Estimates, from a fitted model

Columns: ML-estimated highest zone-centre phonon frequency [cm⁻¹]; ML-estimated bulk modulus B [GPa]; ML-estimated total thermal conductivity [W m⁻¹ K⁻¹]; ML-estimated nanoindentation hardness [GPa]
Mn2FeSO6 1117, 80, 2.22, 4.29
CaIr0.6Pt0.4O3 (calcium iridium platinum oxide) 680, 170, 4.04, 9.8
Ir3O4 (iridium oxide) 644, 270, 19.5, 14.2
Pd6Sb5Te 203, 100, 14.0, 3.87
SnBi2O5 (tin bismuth oxide) 726, 76, 1.96, 4.35
Mg2As1.6V0.4O7 1022, 90, 3.27, 6.1
YbCaSi4N7 1069, 180, 10.1, 20.3
Li2WS3 (lithium tungsten sulfide) 458, 58, 3.72, 3.33